formula  space group  functional  absorption of a small sphere in water (400 to 700 nm) [μm²/μm³]
Tb6Ga2OI  Fm-3m  ML-r2SCAN  18.5